Machine-learning estimates, not calculations

According to estimated r2SCAN+rVV10, cubic ScB12(110) on a monoclinic ZrSe3(001) substrate (remark: this method failed a lab check: work of separation) has an ideal work of separation of 1.36 J m⁻².
At the estimated r2SCAN+rVV10 level, Sc(0001) on a Ta-terminated TaN(10−12) (tungsten carbide structure) substrate (remark: this method has passed no lab check, and failed one on pairs that react) shows an ideal work of separation of 3.41 J m⁻².
At the estimated r2SCAN+rVV10 level, cubic PbSe(110) on a cubic Ag2O(100) substrate shows an ideal work of separation of 1.17 J m⁻².
According to estimated r2SCAN+rVV10, hexagonal Dy(0001) on a tetragonal ZrSiS(001) substrate has an ideal work of separation of 2.09 J m⁻².
At the estimated r2SCAN+rVV10 level, AgMg(110) on a MoO2(−101) (tugarinovite type) substrate (remark: this method has passed no lab check, and failed one on pairs that react) shows an ideal work of separation of 1.76 J m⁻².
At the estimated r2SCAN+rVV10 level, trigonal HfS2(0001) on a rhombohedral YI3(0001) substrate shows an ideal work of separation of 0.2 J m⁻².
At the estimated r2SCAN+rVV10 level, tetragonal NbP(001) on a C15 NdMg2(100) substrate shows an ideal work of separation of 2.9 J m⁻².
According to estimated r2SCAN+rVV10, Pm-3m VTc(110) on Fm-3m Ag(110) has an ideal work of separation of 3.01 J m⁻².
At the estimated r2SCAN+rVV10 level, Pm-3m PdCu3(110) on I-43d Sc4C3(110) (remark: this method failed a lab check: work of separation) shows an ideal work of separation of 3.35 J m⁻².
At the estimated r2SCAN+rVV10 level, orthorhombic InS(100) on a rhombohedral Ba3Nb2O8(01-12) substrate shows an ideal work of separation of 0.51 J m⁻².
According to estimated r2SCAN+rVV10, α-Ta(100) on a tetragonal Bi2O2Se(103) substrate (remark: this method failed a lab check: work of separation) has an ideal work of separation of 3.24 J m⁻².
According to estimated r2SCAN+rVV10, α-Nd2S3(101) on a rhombohedral KHoS2(10-14) substrate has an ideal work of separation of 0.8 J m⁻².